Estimates, from a fitted model

Columns: ML-estimated band gap energy [electron volts]; ML-estimated melting point [K]; ML-estimated mean atomic volume [Å³/atom]
Rb₁.₉N₀.₁H₀.₄₈TeCl₆ 2.60 709 28.7
KFeWO₅ 2.14 1327 15.30
ZrAs₂O₇ 5.14 1584 14.89
Cs₂Pt₀.₉₆Pd₀.₀₄I₆ 1.24 769 40.4
Ga₁.₉₁Cu₀.₀₉O₂.₉ 4.20 1899 10.63
CsGeAs 0.88 927 32.4
Zn₀.₃Mg₀.₇Te (F4̄3m) 2.97 1375 31.5
CsSmMg₂GeSe₆ 2.35 1268 28.4
KGeF₃ 5.08 553 18.10
Cs₀.₉₄Rb₀.₀₆BeAsO₄ 5.72 1370 15.56
NbTeI 0.53 1393 28.9
YbAlSe₃ 1.81 1450 25.5
Mn0.13Al0.87N 4.98 2324 10.87
AlGa₄SbS₉ 2.85 1161 23.0
Rb₁.₅₆Ni₀.₆Ti₇.₄O₁₆ 2.59 1763 12.33
SrTe₂Hg 1.13 1103 33.0
Fe1.53Zn0.47O 1.39 1475 11.04
Ag₂O₄SiCu 2.11 1186 12.64
LiLaGeS₄ 3.18 1304 22.4
K₅MoO₄As 1.69 1068 22.2
Sn1.03Te0.9S0.1 0.28 952 31.2
Eu2NiWO6 1.72 1971 12.29
K₂Ti₀.₉₆Sn₀.₀₄Cl₆ 2.44 816 26.1
BaTiSi₃O₈.₈Te₀.₂ 3.81 1692 13.53
CaHgSe2 1.77 1253 26.1
YSbS₄ 1.88 1199 23.6
NdSCl 2.90 1547 23.5
Na₂Mn₀.₈Zn₀.₂Ge₂Se₆ 2.02 861 26.5
Cd₃AsS₄Br 2.54 1025 24.0
MnO₁.₂Cl₀.₈ 1.98 1095 15.62
Sn₀.₇₅S₀.₃₅Pb₀.₂₅Se₀.₆₅ 0.78 1015 26.3
BaYOS₃ 2.50 1456 22.6